ML estimates for known or invented materials (not calculations)

LiRaSb (lithium radium antimonide) [P63/mmc] was studied in ML-DFT-HSE06, where its predicted band gap Eg equals 1.31 eV.

N on O's site in HoTaO4 [C2/c] (in the growth that favours it most) was studied in ML-r2SCAN with HSE06 band edges (remark: further charges may be stable), where its formation energy for EF in the middle of the band gap equals 1.41 eV.

amorphous As10Si5Se68Te17 was studied in an ML model of a learned potential, where its mass density equals 4.34 g/cm3.

Within ML-r2SCAN with hybrid band edges, the amorphous Si0.9Al0.1O1.95/single-layer MoS2 insulator-semiconductor interface (remark: a learned potential made the glass; this method failed a lab check) is found to have a ΔEc (barrier for electrons) of 3.09 eV.

The (001) surface of La3RhTl [Pnma] was studied in ML-r2SCAN+rVV10, where its specific surface energy equals 0.95 J m-2.

Ag8CuV7F48 (silver copper vanadium fluoride) [C2/m] was studied in ML-r2SCANh, where its predicted band gap Eg equals 0.56 eV.

Within ML-DFT-r2SCAN, the (101) surface of ScPd2Ti2 intermetallic [I4/mmm] is found to have a specific surface energy of 1.81 J m-2.

amorphous Si56Ga30Al14 oxide was studied in ML-r2SCAN+rVV10 (remark: a learned potential made the glass), where its mass density equals 2.96 g/cm3.